Machine-learning estimates for possibly hypothetical materials.

With ML-GW (G0W0@r2SCAN), we obtain for WP2Se7 (P21, #4) a predicted electronic band gap of 1.7 eV.
Calculations on Pt4MgSc3 (Cmmm, #65) with ML-r²SCAN yield a modulus of rigidity (G) of 44 GPa.
Calculations on a Ti3Al(0001)/Ca3BiN(110) stack with ML-r2SCAN+rVV10 with HSE06 band edges (remark: this method failed a lab check) yield a ΦBn of 0.6 eV.
Calculations on neutral V_{Zn} in ZnNiP (P4/nmm, #129) (Zn-rich) with ML-r²SCAN yield an E_form of 0.5 eV.
With ML-r²SCAN, we obtain for the InAg2Mg(112) surface (P4/mmm, #123) a WF of 4.1 eV.
With ML-r2SCAN+rVV10, we obtain for the (0001) surface of CsNbS3 (R-3) an IP of 3.6 eV.
With ML-r²SCAN, we obtain for neutral V_{N} in Hf2Sc3N4 (Pmm2, #25) (N-rich) an E_form of 4.4 eV.
With ML-HSE06+SOC, we obtain for an In0.375Al0.4375Ga0.1875As/In0.4375Al0.5Ga0.0625Sb heterostructure (substrate: GaSb(001)) (remark: this method failed a lab check) a conduction-band edge of In0.4375Al0.5Ga0.0625Sb above that of In0.375Al0.4375Ga0.1875As of 0.8 eV.